Crystal & Symmetry & System & Theory & Result \\
\hline
P63/mmc InSe(0001) on P63/mmc CuAlO2(11-20) & - & - & ML-r2SCAN+rVV10 with HSE06 band edges & valence offset (film less substrate) -0.19 eV \\
Y5BTe4 & No. 87 & (110) slab & ML-r²SCAN & surface energy 0.56 J/m² \\